Formula	Space group	Method	mh [m_0]
KAmSiS4	P21	ML-r2SCAN+rVV10	3.8